ML-r2SCAN+rVV10 with HSE06 band edges gives a film of Tl(0001) on Mg-terminated KMgF3(001) a Schottky barrier Φn of 4.08 eV.
ML-r2SCAN+rVV10 with HSE06 band edges gives a film of Cu(111) on NaTaO3(120) a Schottky barrier Φn of 0.17 eV.
ML-r2SCAN+rVV10 with HSE06 band edges gives a film of Mo(110) on Li2SiO3(100) a Schottky barrier Φn of 2.54 eV.
ML-r2SCAN+rVV10 with HSE06 band edges predicts that a film of Rh(111) on Y2SiO5(001) has a Schottky barrier Φn of 3.71 eV.
ML-r2SCAN+rVV10 with HSE06 band edges gives Al3Sc(111) on CaO(110) (rock salt structure) a Schottky barrier Φn of 1.38 eV.
ML-r2SCAN+rVV10 with HSE06 band edges gives a film of RuAl(110) on LiCl(001) a Schottky barrier Φn of 3.77 eV.
ML-r2SCAN+rVV10 with HSE06 band edges predicts that CuZn(110) on MgSiN2(100) (β-NaFeO2 structure) has a Schottky barrier Φn of 3.28 eV.
ML-r2SCAN+rVV10 with HSE06 band edges gives a film of Re(0001) on MgAl2O4(001) a Schottky barrier Φn of 3.29 eV.
ML-r2SCAN+rVV10 with HSE06 band edges gives a film of Pt(111) on SnO2(110) a Schottky barrier Φn of 0.34 eV.
ML-r2SCAN+rVV10 with HSE06 band edges predicts that a film of W(110) on NaF(110) has a Schottky barrier Φn of 2.53 eV.
ML-r2SCAN+rVV10 with HSE06 band edges predicts that TiN(001) on La2SiO5(−101) (X1 oxyorthosilicate structure) has a Schottky barrier Φn of 1.77 eV.
ML-r2SCAN+rVV10 with HSE06 band edges predicts that CuAu(101) on Sb2O3(100) (valentinite structure) has a Schottky barrier Φn of 1.29 eV.
ML-r2SCAN+rVV10 with HSE06 band edges predicts that Zn(0001) on Sr-ended SrHfO3(010) (orthorhombic perovskite structure) has a Schottky barrier Φn of 2.36 eV.
ML-r2SCAN+rVV10 with HSE06 band edges gives a film of In(101) on rutile-type GeO2(110) a Schottky barrier Φn of 0.42 eV.
ML-r2SCAN+rVV10 with HSE06 band edges gives Sb(0001) on PbWO4(001) (scheelite structure) a Schottky barrier Φn of 1.23 eV.
ML-r2SCAN+rVV10 with HSE06 band edges predicts that a film of RuAl(110) on La-terminated La2SiO5(010) has a Schottky barrier Φn of 2.38 eV.